Within ML-r2SCAN, the (210) surface of Sr2ThTiO6 in Fm-3m (from the bulk band edges) is found to have an E_vac − E_VBM of 5.0 eV. Within ML-HSE06, the (10-2) surface of Dy2MnTcO6 in P21/c (from the bulk band edges) (remark: 4f levels left out) is found to have an E_vac − E_VBM of 4.6 eV. Pb5Hf2Ti3O15 in Pmm2 was studied in ML-r2SCAN+U, where its m_h equals 0.7 m0. C14H12N2O4Mg in P-1, #2 was studied in ML-r2SCAN+rVV10, where its effective mass of electrons equals 7 m0. Within ML-r2SCAN, the (001) surface of Fe3CoIn in Cm is found to have a surface energy of 1.4 J/m2. glassy Ge39As29Se18S14 (at.%) was studied in ML-r2SCAN with HSE06's shift (remark: a learned potential made the glass; this method failed a lab check), where its estimated Tauc gap equals 0.8 eV. F3 O4 S1 V1 in Pbcn, #60 was studied in ML-r2SCAN+rVV10, where its m_h equals 8 m0. Au4In in Imma was studied in ML-r2SCAN, where its ω_p equals 7.1 eV. Al(001) in contact with tetragonal zirconia-structured ZrO2(101) was studied in ML-r2SCAN+rVV10 with HSE06 band edges, where its E_c − E_F at the interface equals 1.2 eV. Within ML-r2SCAN, the Rh1 Zn3(111) surface in Pm-3m, #221 is found to have a work function φ of 4.7 eV. Within ML-r2SCAN+rVV10 with HSE06 band edges, an Ag(100) contact to GaSe monolayer (remark: this method failed a lab check) is found to have an E_c − E_F at the interface of 0.6 eV. Ge1 La1 Rh1 in I41md, #109 was studied in ML-PBEsol+SOC, where its ρ(300 K) equals 106 uOhm cm.